Surrogate-model predictions

## wurtzite GaN (P63mc), interstitial Co next to interstitial N
estimated HSE06 results
pair binding energy for Coᵢ (q = +1) + Nᵢ (q = +1) -> (Coᵢ-Nᵢ) (q = +2) (positive if bound): 0.46 eV